Machine-learning estimates, not calculations

compound	method	remark	work of separation [J/m²]
Mo (110) coating on Al-terminated 211 MAX-structured Nb<sub>2</sub>AlC (0001)	ML-predicted r2SCAN+rVV10	this method has passed no lab check, and failed one on pairs that react	4.4
orthorhombic CrB (021) with a tetragonal TaO<sub>2</sub> (101) overlayer	ML-predicted r2SCAN+rVV10	-	4.1